Estimated by a model fitted to DFT

zinc-blende GaAs, complex of substitutional Ga on the As sublattice and Ni on the Ga site
functional: ML-estimated HSE06
binding energy when E_F lies at the valence band's top: 0.97 eV

4H-SiC, P on C's site next to a vacancy of C
functional: ML-predicted HSE06
fixed-charge binding energy (q = -1): 1.9 eV

IGZO in P2/m, complex of Mg replacing In and vanadium at an interstitial site, chemically ordered alloy
functional: ML-estimated HSE06
pair binding energy for (Mg(In)–vanadium(i))^+ formed from Mg(In)^- + vanadium(i)^2+ (positive = bound): 1.19 eV

diamond, magnesium in place of one carbon atom next to interstitial copper
functional: ML-predicted HSE06
binding energy (positive if they attract) (Mg_C(0) + Cu_i(+1) → Mg_C–Cu_i(+1)): 2.8 eV

monoclinic HfO2 in P21/c, indium replacing a hafnium atom next to niobium at a hafnium site
functional: ML-estimated HSE06
binding energy at E_F = the host's own trapped hole's level: -0.12 eV

monoclinic ZrO2 in P21/c, Se on O's site next to interstitial Co
functional: surrogate HSE06
reaction energy gain for Se_O(+4) + Co_i(+3) → Se_O–Co_i(+7): -1.62 eV

Ge-I, Si_Ge-Co_i pair
functional: ML-HSE06
charge-conserving binding energy for Si_Ge(0) + Co_i(+1) → Si_Ge–Co_i(+1): 0.04 eV

zinc-blende BAs, one Ga atom in place of a host B atom with a vacancy on the B sublattice as its nearest neighbour
functional: ML-estimated HSE06
binding energy (positive if they attract) (Fermi level at mid-gap): 0.52 eV

h-BN in P63/mmc, V_B vacancy next to a Cu atom at an interstitial site
functional: estimated HSE06
binding energy for v_B(-2) + Cu_i(+1) → v_B–Cu_i(-1): 5.94 eV

wurtzite ZnO, nearest-neighbor pair of a F_i interstitial and magnesium on the zinc site
functional: ML-predicted HSE06
complex binding energy, Mg_Zn(0) + F_i(-1) → Mg_Zn–F_i(-1): 0.3 eV

cubic In2O3, Y atom occupying an In site next to an In vacancy
functional: estimated HSE06
binding energy of the +2 complex: 0.37 eV

orthorhombic Si2N2O, Ag on Si's site next to Ca on Si's site
functional: estimated HSE06
complex binding energy with E_F at the valence band's top: 1.03 eV

diamond cubic Si in Fd-3m, complex of a hydrogen atom at an interstitial site and an extra, interstitial manganese atom
functional: surrogate HSE06
energy lowering upon pairing, H_i(0) + Mn_i(+1) → H_i–Mn_i(+1): 1.93 eV

zinc-blende InP in F-43m, F occupying one P site and the Zn_In substitutional defect on neighbouring sites
functional: surrogate HSE06
binding energy (positive if they attract) (F_P(0) + Zn_In(-1) → F_P–Zn_In(-1)): 0.36 eV

wurtzite AlN, substitutional tantalum on the aluminum sublattice paired with a W_Al substitution
functional: ML-estimated HSE06
Fermi-level-dependent binding energy at mid-gap: -0.58 eV

wurtzite GaN, F-on-N substitution adjacent to one Cr atom in an interstitial position
functional: surrogate HSE06
neutral-state association energy: 1.14 eV